an ML model of a learned potential predicts that amorphous Si56Sr26Ta18 oxynitride with 32% N has a density of 4.27 g/cm3.

ML-r²SCAN predicts that dilute-limit Ta incorporation in hexagonal Sc (P63/mmc) has an enthalpy of solution from the pure element of 0.86 eV.

ML-GGA-PBEsol predicts that a (10-10)-oriented surface of hexagonal titanium tin nitride (Ti3SnN2) (P63/mmc) has a vacuum work function of 3.43 eV.

ML-r²SCAN gives orthorhombic lithium barium phosphide (Li4Ba3P4) (Immm) a me* of 0.55 m_e.